These calculated values have been blurred a little, so none is exact.

Entry for monolayer MoSSe (S side down) on 1T-TaS2: approximate r²SCAN+rVV10 unrelaxed interfacial cleavage energy = about 0.0 J/m².
For reference, the approximate HSE06 + SOC VBO (GaAs0.125P0.875 − GaAs) for a GaP0.875As0.125/gallium arsenide heterostructure, pseudomorphic on GaAs(001) is 0.1 eV.
For the energy of the lowest-lying structure found with net charge -3 and pair distance 4.75 Å, referenced to the closest pair for the fluorine-vacancy pair (F_O–V_Zr) in hafnium zirconate (Pc, no. 7, an ordered alloy) (remark: F_O–v_Zr can rearrange into a lower defect), the approximate r2SCAN meta-GGA value is 1.04 eV.
We report the approximate r2SCAN meta-GGA (+1/0) thermodynamic transition level above the valence band edge for the sulfur-vacancy pair (S_N–V_B) in c-boron nitride (remark: S_N–v_B(0) has rearranged away from the named sites) as 0.31 eV.
We report the approximate HSE06 hybrid DFT association energy (positive = bound) for neutral defects for Y on Ge's site next to a vacancy of O in α-quartz GeO2 (P3121) (remark: Y_Ge can rearrange into a lower defect) as 2.8 eV.
The approximate r²SCAN with HSE06 band edges functional places the hole Schottky barrier for silicon(100) contacted by Y3Si5, with Ti segregated at the interface (remark: this method failed its lab check) at 0.33 eV.
Checked the approximate r2SCAN meta-GGA energy at the top of the highest solute-atom jump for migration of the W_Zr–V_Zr pair in rocksalt zirconium(III) nitride (remark: The lowest form has the vacancy as far from the guest as the definition allows, so they may repel, and be kept together only by the definition) and got about 3.45 eV.
For reference, the approximate r2SCAN meta-GGA E_rel of an interstitial in bulk Ge vs. the main interface site for the Na interstitial at the interface between the Ge layer and the underlying Si0.25Ge0.75(001) (1.59×10¹⁴ per cm²) (remark: the alloy is an ordered stand-in) is 0.05 eV.
In the approximate r²SCAN (VASP, on a learned potential's structure, coarse mesh) description of the nitrogen-decorated Σ11(113) boundary in iridium (interstitial site no. 1, supercell of 2 base cells), the grain boundary segregation energy per defect is 0.47 eV.
For Ge on Si's site next to O on N's site in beta-Si3N4 (P63/m), approximate r2SCAN meta-GGA gives the energy of the lowest-lying structure found with net charge +1 and pair distance 3.91 Å, referenced to the closest pair as about 0.20 eV.
Approximate HSE06 hybrid DFT predicts the metastable (+4/+3) thermodynamic transition level below the conduction band edge for the indium-sulfur pair (In_Hf–S_O) in monoclinic hafnium(IV) oxide (remark: a level of In_Hf–S_O may be missing) to be 5.5 eV.
The entry for a substitutional selenium impurity at the amorphous-Ti0.33Si0.67-on-Si contact (sample 2, atomic plane 1, Si site 3, first shell of 2 Ti and 4 Si) records the approximate r²SCAN (VASP, relaxed) impurity segregation energy from the bulk as about -2.0 eV.
The approximate r2SCAN meta-GGA functional places the upper bound to the energy barrier for migration in three dimensions for migration of the Zn_Be–V_Be pair in wurtzite beryllium monoxide (q=-2) at 1.75 eV.
